Crystal, Symmetry, Method, Remark, Result
amorphous 63SnO2–17MgO–16HfO2–4SiO2 (mol%), -, ML-r2SCAN+rVV10, a learned potential made the glass, dens. 6.52 g/cm^3
hexagonal NbReGe(11-21) surface, "P-62m, no. 189", ML-RPBE, -, E_ads of OH (RPBE) -1.09 eV